A fitted model's guesses for real and hypothetical materials (not calculations):

[ML-r2SCAN with hybrid band edges] a-Zr0.9In0.1O1.67N0.19/4H-SiC (remark: a learned potential made the glass; this method failed a lab check): electron barrier = -0.1 eV
[ML-r2SCAN with hybrid band edges] a-Sc0.8Zr0.2O1.6/1L-WSe2 (remark: a learned potential made the glass; this method failed a lab check): electron barrier = 1.8 eV
[ML-r2SCAN with hybrid band edges] amorphous Zr0.7Nb0.3O2.15 on InGaAs2 (remark: a learned potential made the glass; this method failed a lab check): electron barrier = 1.9 eV
[ML-r2SCAN with hybrid band edges] amorphous Al0.8La0.2O1.5 on monolayer WSe2 (remark: a learned potential made the glass; this method failed a lab check): electron barrier = 1.9 eV
[ML-r2SCAN with hybrid band edges] a-Pd0.6Nb0.4Se2.2/GaN (remark: a learned potential made the glass; this method failed a lab check): electron barrier = 0.7 eV
[ML-r2SCAN with hybrid band edges] amorphous ErLaO3 on monolayer WS2 (remark: a learned potential made the glass; this method failed a lab check; 4f levels left out): electron barrier = 3.3 eV
[ML-r2SCAN with hybrid band edges] a-La0.6Sc0.4O1.5/1L-WS2 (remark: a learned potential made the glass; this method failed a lab check): electron barrier = 3.3 eV
[ML-r2SCAN with hybrid band edges] a-Si2Er2O7/GaSb (remark: a learned potential made the glass; this method failed a lab check; 4f levels left out): electron barrier = 3.0 eV